Surrogate-model predictions

[ML-HSE06 hybrid DFT] 3C-carborundum (space group F-43m, #216), F at the Si position paired with a Cr interstitial (remark: shallow levels aren't counted): ε(1+/2+) − Ev = 0.77 eV
[ML-estimated HSE06 hybrid DFT] rutile tin(IV) oxide (space group P42/mnm, #136), Ca at the Sn position paired with a K interstitial (remark: shallow levels aren't counted): ε(0/1+) − Ev = 0.62 eV
[ML-estimated HSE06 hybrid DFT] rhombohedral LaAlO3 (space group R-3c), N on O's site next to Sc on La's site: association energy (isolated defects minus complex) for N(O)^••• + Sc(La)^× ⇌ (N(O)–Sc(La))^••• = 0.75 eV
[surrogate HSE06 hybrid DFT] monoclinic hafnium dioxide, F at the O position paired with P at the Hf position: association energy (isolated defects minus complex) for F(O)^• + P(Hf)′′′ ⇌ (F(O)–P(Hf))′′ = 1.19 eV
[estimated HSE06 hybrid DFT] diamond-cubic Ge (space group Fd-3m), Te on Ge's site next to interstitial Co: association energy (isolated defects minus complex) for Te(Ge)^•• + Co(i)^• ⇌ (Te(Ge)–Co(i))^••• = -0.67 eV
[ML-estimated r2SCAN meta-GGA] Al (space group Fm-3m), O migration by the interstitial mechanism, fcc: migration barrier = 1.05 eV
[estimated HSE06 hybrid DFT] monoclinic gallia, Si at the Ga position paired with a Cr interstitial: association energy (isolated defects minus complex) for neutral defects = 0.04 eV
[surrogate HSE06 hybrid DFT] α-aluminium oxide, W at the Al position paired with a vacant O site (remark: shallow levels aren't counted): ε(2−/1−) − Ev = 7.02 eV
[ML-predicted HSE06 hybrid DFT] wurtzite GaN (space group P63mc), Br on N's site next to Fe on Ga's site: association energy (isolated defects minus complex) for neutral defects = 1.56 eV
[ML-HSE06 hybrid DFT] zinc-blende cadmium(II) telluride, migration of the Ta interstitial, q = +5: migration barrier = 1.69 eV
[estimated HSE06 hybrid DFT] InGaZnO4 (indium gallium zinc oxide) (space group P2/m, #10), antisite Ga on the O sublattice paired with Sn at the In position, atomically ordered alloy (remark: shallow levels aren't counted): ε(0/1+) − Ev = 2.03 eV
[estimated HSE06 hybrid DFT] C (space group Fd-3m), interstitial Cr next to interstitial K (remark: shallow levels aren't counted): ε(2+/3+) − Ev = 0.72 eV